According to ML-r2SCAN+rVV10, Pnma CaTiO3(010) on P63/mmc Ti3Al(0001) (remark: this method failed a lab check) has a work of separation (WoS) of 3.02 J m⁻².

At the ML-r²SCAN level, Ac3Ta3Ga4IrPt9 [F-43m] shows a shear modulus μ of 50 GPa.

According to ML-r²SCAN, Cs3NaCr2O8 [P-3m1] has a me* of 7.6 m_e.

At the ML-r2SCAN+D3 level, amorphous Ga32Ge14Te3Se51 (remark: a learned potential made the glass) shows a ΔEf of -0.47 eV/atom.

According to ML-r2SCAN with HSE06 band edges, a film of NbRh on O-terminated diamond(110) (remark: this method failed a lab check) has an n-type barrier height of 3.28 eV.

According to ML-r2SCAN+rVV10, amorphous 63.9Ga2O3·18.5TiO2·13.4SiO2·4.2Nb2O5 (remark: a learned potential made the glass) has a density of 4.73 g/cc.

According to ML-r2SCAN with HSE06 band edges, a film of VSb2 on BeTe(001) (remark: this method failed a lab check) has an n-type barrier height of 1.93 eV.

At the ML-r²SCAN level, Ga2Si2O7(110) surface [C2/m] (from the bulk band edges) shows an ionization potential of 8.35 eV.

According to ML-r2SCAN+rVV10 with HSE06 band edges, the tetragonal CuAlSe2(101)/rhombohedral GeTe(11-20) heterojunction has a valence band offset Ev(film) − Ev(substrate) of -0.85 eV.

At the ML-HSE06 with spin–orbit coupling level, the GaAs/AlAs0.0625P0.9375 heterojunction (substrate: InP(001)) (remark: this method failed a lab check) shows a valence band offset Ev(first layer) − Ev(second layer) of 0.77 eV.

According to ML-r²SCAN, amorphous Co73Fe14Zr13 (remark: a learned potential made the glass; the modulus is about 15% above a fully relaxed glass's) has an E of 144 GPa.

According to ML-HSE06, CdFe2Te4 [I-42m] has a predicted E_gap of 1.30 eV.

At the ML-r2SCAN+rVV10 level, Tc3Se4I [P21/c] shows an effective mass (holes) of 2.33 m_e.

At the ML-r²SCAN level, crystalline Nb3W on a ZrO2 substrate, with 7 interfacial O atoms per nm² (remark: a learned potential made the glass; this method failed a lab check) shows a metal gate effective work function of 4.00 eV.

According to ML-r²SCAN, La2Y2Er2CuO10 [P2/c] (remark: without LO-TO splitting) has a highest optical phonon frequency at Γ of 638 cm-1.

According to ML-r2SCAN+rVV10, SnGe2As3 [C2/m] has a bulk modulus of 32.3 GPa.

According to ML-r2SCAN+rVV10, CaPm2BN(11-20) surface [P3m1] has a specific surface energy of 1.02 J m⁻².

At the ML-r2SCAN+rVV10 level, a tetragonal Ti5Si4(001)/cubic SnTe(100) junction (remark: this method failed a lab check) shows a work of separation (WoS) of 1.88 J m⁻².

According to ML-r²SCAN, Pt3Mo on an Al2O3 substrate, with 4.5 interfacial O atoms per nm² (remark: a learned potential made the glass; this method failed a lab check) has a metal gate effective work function of 5.77 eV.

At the ML-r²SCAN level, BiIrO4(111) surface [C2/c] shows an energy of adsorption of CO (r²SCAN meta-GGA) of -1.78 eV.

At the ML-r2SCAN+rVV10 level, Pb(111) on Li2O(110) (antifluorite structure) (remark: this method failed a lab check) shows an interfacial cleavage energy of 0.53 J m⁻².

According to ML-r²SCAN, Dy3Sc2Se7(100) surface [C2/m] has a r2SCAN-calculated hydrogen adsorption energy ΔE_H of -0.34 eV.

At the ML-r²SCAN level, amorphous Si0.76Sc0.24O1.586N0.196 (remark: a learned potential made the glass) shows a predicted electronic band gap taking tail states into account of 3.63 eV.

At the ML-r2SCAN+rVV10 with HSE06 band edges level, the NiTe2/single-layer BiOBr contact (remark: this method failed a lab check) shows an n-type barrier height of -0.15 eV.